monoclinic Sr2RuO2Se2(111) slab [C2/m], from the bulk band edges
functional: ML-r²SCAN
ionisation energy: 4.26 eV

monoclinic HgGaAsBr2(22-1) slab [Cc], from the bulk band edges
functional: ML-r2SCAN+rVV10
ionisation energy: 6.24 eV

monoclinic ZnSiAsP(010) slab [Cc], from the bulk band edges
functional: ML-r²SCAN
ionisation energy: 5.40 eV

orthorhombic Li2Te2O5 (lithium ditellurite) [Pbcn], (111) facet, from the bulk band edges
functional: ML-r²SCAN
ionisation energy: 5.61 eV

triclinic FeAlW2O8(221) slab [P-1], from the bulk band edges
functional: ML-HSE06
ionisation energy: 5.80 eV

Cd3GeAs2S2 [I-4m2], (101) surface, from the bulk band edges
functional: ML-HSE06
ionisation energy: 5.40 eV

monoclinic As2S3 (arsenic(III) sulfide) [C2/m], (201) facet, from the bulk band edges
functional: ML-r2SCAN+rVV10
ionisation energy: 5.62 eV

cubic BaSe (barium selenide) [Fm-3m], (110) facet, from the bulk band edges
functional: ML-r2SCAN+rVV10
ionisation energy: 4.62 eV